Estimates, from a fitted model

# ML-estimated band gap [eV]; ML-estimated melting temperature T_m [K]; ML-estimated bulk modulus [gigapascals]; ML-estimated volume per atom [Å³]
In1.42Ga0.58ZnTe4 1.47 1090 33 32
GdP2BiO8 5.05 1484 100 12.9
tetragonal BaIn2Se2.06O1.94 [I-42m] 2.42 1377 44 25
CsNb3Se2O12 3.48 1203 56 15.4
CsAuO2 2.21 1049 27 24
BaZnMo0.75S0.25O 0.69 1524 80 19.4
Sr1.812H2.618Br0.3I0.7 3.25 1147 31 20
HfTl2PbTe4 0.61 1138 28 33